Estimates for ideal, clean interfaces

P4/nmm BaHfN2 (001)/R-3 sodium bismuthate (0001) | ML-estimated r2SCAN+rVV10 | ideal work of separation (W_sep): 1.3 J/m²
P63/mmc cadmium (10-11)/I4/mmm indium (001) | ML-estimated r2SCAN+rVV10 | ideal work of separation (W_sep): 1 J/m²
Pmmn ruthenium diboride (100)/I4/mmm La2BiO2 (103) | ML-estimated r2SCAN+rVV10 | ideal work of separation (W_sep): 1.7 J/m²
P4/mmm MnGa (001)/F-43m gallium antimonide (100) | ML-estimated r2SCAN+rVV10 (remark: this method failed a lab check: work of separation) | ideal work of separation (W_sep): 2.2 J/m²
Pm-3m YZn (100)/Fm-3m platinum (111) | ML-estimated r2SCAN+rVV10 | ideal work of separation (W_sep): 4.9 J/m²
Pnma PtGe(001) on C2/m Ti8Se3(001) | ML-estimated r2SCAN+rVV10 | ideal work of separation (W_sep): 2.7 J/m²
Pm-3m MgAu(100) on I4/mcm Ni2B(211) | ML-estimated r2SCAN+rVV10 | ideal work of separation (W_sep): 3.2 J/m²
Pm-3m LaZn (100)/Im-3m vanadium (100) | ML-estimated r2SCAN+rVV10 | ideal work of separation (W_sep): 3.1 J/m²